Within an ML model of a dielectric-dependent hybrid + spin-orbit coupling, LaAlO3/NaSbO3 on PbTiO3(001) (remark: this method failed a lab check) is found to have an electron barrier from the first layer into the second of -3.0 eV.

Within an ML model of a dielectric-dependent hybrid + spin-orbit coupling, a KxNa1−xNbO3 (x = 0.5)/lead metastannate heterostructure, strained to La0.5Y0.5Ga0.25Sc0.75O3 (001) (remark: this method failed a lab check) is found to have an electron barrier from the first layer into the second of 0.6 eV.

a LaAlxSc1−xO3 (x = 0.25)/potassium niobate heterostructure, strained to Ba0.5Pb0.5Hf0.75Sn0.25O3 (001) was studied in an ML model of a dielectric-dependent hybrid + spin-orbit coupling (remark: this method failed a lab check), where its electron barrier from the first layer into the second equals -3.1 eV.

Within an ML model of a dielectric-dependent hybrid + spin-orbit coupling, a sodium tantalate/KxAg1−xTaO3 (x = 0.5) heterostructure, strained to SrTiO3 (001) (remark: this method failed a lab check) is found to have an electron barrier from the first layer into the second of -0.3 eV.

Within an ML model of a dielectric-dependent hybrid + spin-orbit coupling, Y0.5Bi0.5ScO3/NaTa0.5Sb0.5O3 on PbZr0.25Ge0.75O3(001) (remark: this method failed a lab check) is found to have an electron barrier from the first layer into the second of -0.4 eV.

a sodium niobate/PbZrxSn1−xO3 (x = 0.5) heterostructure, strained to SrSn0.5Ti0.5O3 (001) was studied in an ML model of a dielectric-dependent hybrid + spin-orbit coupling (remark: this method failed a lab check), where its electron barrier from the first layer into the second equals 0.7 eV.

a Ba0.5Sr0.5Zr0.5Sn0.5O3/Ba0.5Pb0.5Zr0.5Hf0.5O3 heterostructure, strained to Ba0.5Pb0.5Zr0.5Hf0.5O3 (001) was studied in an ML model of a dielectric-dependent hybrid + spin-orbit coupling (remark: this method failed a lab check), where its electron barrier from the first layer into the second equals -1.1 eV.

La0.5Y0.5ScO3/PbHf0.25Ti0.75O3 on NaNbO3(001) was studied in an ML model of a dielectric-dependent hybrid + spin-orbit coupling (remark: this method failed a lab check), where its electron barrier from the first layer into the second equals -2.9 eV.